Surrogate-model predictions for real and hypothetical materials.

Calculations on the Nb2Ge2O9–ML WSe2 interface with ML-r²SCAN with hybrid band edges (remark: a learned potential made the glass; this method failed a lab check) yield a conduction-band edge of Nb2Ge2O9 above that of WSe2 of -0.05 eV. With ML-r²SCAN with hybrid band edges, we obtain for amorphous B2Zn2O5 on GaN (remark: a learned potential made the glass; this method failed a lab check) a conduction-band edge of B2Zn2O5 above that of GaN of 1.82 eV. With ML-r²SCAN with hybrid band edges, we obtain for the B0.8Ge0.2O1.6–ML WSe2 interface (remark: a learned potential made the glass; this method failed a lab check) a conduction-band edge of B0.8Ge0.2O1.6 above that of WSe2 of 1.97 eV. Calculations on the Si0.7Ta0.3O1.31N0.56–ML WSe2 interface with ML-r²SCAN with hybrid band edges (remark: a learned potential made the glass; this method failed a lab check) yield a conduction-band edge of Si0.7Ta0.3O1.31N0.56 above that of WSe2 of 0.77 eV. Calculations on the Ga0.6Al0.4O1.09N0.27–GaN interface with ML-r²SCAN with hybrid band edges (remark: a learned potential made the glass; this method failed a lab check) yield a conduction-band edge of Ga0.6Al0.4O1.09N0.27 above that of GaN of 0.86 eV. With ML-r²SCAN with hybrid band edges, after melting in r²SCAN, we obtain for the ScN–GaN interface (remark: this method failed a lab check) a conduction-band edge of ScN above that of GaN of 0.23 eV. Calculations on the Si0.7Ca0.3O1.7–GaN interface with ML-r²SCAN with hybrid band edges (remark: a learned potential made the glass; this method failed a lab check) yield a conduction-band edge of Si0.7Ca0.3O1.7 above that of GaN of 3.34 eV. Calculations on amorphous In0.8Ti0.2O1.6 on Ga2AsP with ML-r²SCAN with hybrid band edges (remark: a learned potential made the glass; this method failed a lab check) yield a conduction-band edge of In0.8Ti0.2O1.6 above that of Ga2AsP of -1.11 eV. With ML-r²SCAN with hybrid band edges, we obtain for the GeO0.44N1.04–SiGe3 interface (remark: a learned potential made the glass; this method failed a lab check) a conduction-band edge of Ge1O0.44N1.04 above that of SiGe3 of 0.70 eV. With ML-r²SCAN with hybrid band edges, we obtain for the SiO1.22N0.52–3C-SiC interface (remark: a learned potential made the glass; this method failed a lab check) a conduction-band edge of Si1O1.22N0.52 above that of 3C-SiC of 3.42 eV. With ML-r²SCAN with hybrid band edges, we obtain for the Dy0.6Ga0.4O1.5–SiGe3 interface (remark: a learned potential made the glass; this method failed a lab check; 4f levels left out) a conduction-band edge of Dy0.6Ga0.4O1.5 above that of SiGe3 of 1.65 eV. With ML-r²SCAN with hybrid band edges, we obtain for the B2O3–InAs interface (remark: a learned potential made the glass; this method failed a lab check) a conduction-band edge of B2O3 above that of InAs of 5.11 eV. Calculations on the Al0.7Ba0.3O0.82N0.35–ML WSe2 interface with ML-r²SCAN with hybrid band edges (remark: a learned potential made the glass; this method failed a lab check) yield a conduction-band edge of Al0.7Ba0.3O0.82N0.35 above that of WSe2 of 2.04 eV. Calculations on the Si0.9Gd0.1O1.95–GaN interface with ML-r²SCAN with hybrid band edges (remark: a learned potential made the glass; this method failed a lab check) yield a conduction-band edge of Si0.9Gd0.1O1.95 above that of GaN of 3.94 eV. With ML-r²SCAN with hybrid band edges, we obtain for the Hf0.8B0.2O1.9–Ge interface (remark: a learned potential made the glass; this method failed a lab check) a conduction-band edge of Hf0.8B0.2O1.9 above that of Ge of 2.89 eV. Calculations on amorphous Hf2Ta2O9 on monolayer MoTe2 with ML-r²SCAN with hybrid band edges (remark: a learned potential made the glass; this method failed a lab check) yield a conduction-band edge of Hf2Ta2O9 above that of MoTe2 of 0.99 eV. Calculations on the Ti0.9Al0.1O1.42N0.35–GaN interface with ML-r²SCAN with hybrid band edges (remark: a learned potential made the glass; this method failed a lab check) yield a conduction-band edge of Ti0.9Al0.1O1.42N0.35 above that of GaN of 0.30 eV. With ML-r²SCAN with hybrid band edges, we obtain for the Al0.7B0.3N–4H-SiC interface (remark: a learned potential made the glass; this method failed a lab check) a conduction-band edge of Al0.7B0.3N1 above that of 4H-SiC of 0.75 eV. Calculations on the Y0.9Nd0.1O1.5–4H-SiC interface with ML-r²SCAN with hybrid band edges (remark: a learned potential made the glass; this method failed a lab check; 4f levels left out) yield a conduction-band edge of Y0.9Nd0.1O1.5 above that of 4H-SiC of -0.17 eV. Calculations on the PrBO3–4H-SiC interface with ML-r²SCAN with hybrid band edges (remark: a learned potential made the glass; this method failed a lab check; 4f levels left out) yield a conduction-band edge of PrBO3 above that of 4H-SiC of 1.23 eV. With ML-r²SCAN with hybrid band edges, we obtain for the La2Si2O7–InP interface (remark: a learned potential made the glass; this method failed a lab check) a conduction-band edge of La2Si2O7 above that of InP of 3.34 eV. With ML-r²SCAN with hybrid band edges, we obtain for the La0.9Sc0.1O0.91N0.39–4H-SiC interface (remark: a learned potential made the glass; this method failed a lab check) a conduction-band edge of La0.9Sc0.1O0.91N0.39 above that of 4H-SiC of -0.39 eV. Calculations on the Nb0.6Lu0.4O2.1–GaN interface with ML-r²SCAN with hybrid band edges (remark: a learned potential made the glass; this method failed a lab check) yield a conduction-band edge of Nb0.6Lu0.4O2.1 above that of GaN of 1.00 eV. Calculations on the Si0.7B0.3O1.85–4H-SiC interface with ML-r²SCAN with hybrid band edges (remark: a learned potential made the glass; this method failed a lab check) yield a conduction-band edge of Si0.7B0.3O1.85 above that of 4H-SiC of 3.39 eV.